Surrogate-model predictions (not simulated directly):

| Crystal | Space group | Case | Functional | Electron work function [eV] |
|---|---|---|---|---|
| barium silver oxide Ba6AgO2 | C2/c, #15 | (111) slab | ML-r²SCAN+rVV10 | 2.35 |
| GdSn | P4/mmm | (001) surface | ML-r²SCAN | 4.07 |